Approximate values from a learned model (not calculations).

At the ML-r²SCAN+rVV10 with HSE06 band edges level, the NaTaO<sub>3</sub>(120)/Re(0001) interface shows an n-type Schottky barrier of 0.34 eV.

According to ML-DFT-r2SCAN, a-SiO<sub>2</sub>/UO_x/a-HfO<sub>2</sub> (3.6×10¹⁴ U atoms/cm² in the interlayer) (remark: a learned potential made the glass; this method failed a lab check; the HfO2 is largely crystalline) has a V<sub>t</sub> shift of -0.257 V.

According to ML-r²SCAN+rVV10, the CsNaPb<sub>2</sub>Cl<sub>6</sub> (02-27) surface (No. 146) (from the bulk band edges) has a valence band maximum below the vacuum level of 6.10 eV.

At the ML-r²SCAN+rVV10 level, the BeAl<sub>2</sub>O<sub>4</sub>(101)/K(110) interface (remark: this method failed a lab check) shows a work of separation of 0.77 J/m2.

At the ML-DFT-r2SCAN level, Ti<sub>2</sub>AlAg<sub>6</sub>Sb<sub>2</sub>Au<sub>4</sub> (No. 160) shows a formation enthalpy of -0.14 eV atom⁻¹.

According to ML-DFT-r2SCAN, Na5Ca2Eu3Al5H30 (P21/c) (at 300 K) has a κ<sub>L</sub> (isotopically pure) of 1.67 W m⁻¹ K⁻¹.

According to ML-DFT-r2SCAN, Co2Ni6Cu2H5 (R-3m) has a formation enthalpy of 0.04 eV atom⁻¹.

At the ML-r²SCAN+rVV10 level, Mg<sub>5</sub>EuBr<sub>12</sub> (No. 12) shows a hole effective mass m<sub>p</sub>* of 46 m_0.

At the ML-r²SCAN+rVV10 level, monolayer GaTe contacted by Pb(100) shows a work of separation without relaxation of 0.28 J/m2.

At the ML-DFT-HSE06 level, the Fr<sub>5</sub>S<sub>2</sub>I (1 1 2) surface (No. 140) (from the bulk band edges) shows a valence band maximum below the vacuum level of 2.83 eV.

At the ML model of the study of adsorption in HSE06 (starting from r²SCAN's structures) level, the FeRh<sub>3</sub>Ru<sub>2</sub> (0001) surface (No. 164) shows a DFT-HSE06 adsorption energy of atomic hydrogen of -0.59 eV.

According to ML-DFT-r2SCAN, the 4H-SiC(000-1)/Mo interface has a γ<sub>int</sub> of 1.85 J/m2.